Machine-learning estimates, not calculations

Formula, Method, Interfacial work of separation [J m⁻²]
titanium aluminide (001) covered by vanadium diboride (10-12), surrogate r2SCAN+rVV10, 5.59
iron diarsenide (001) covered by gadolinium niobate (110), surrogate r2SCAN+rVV10, 1.16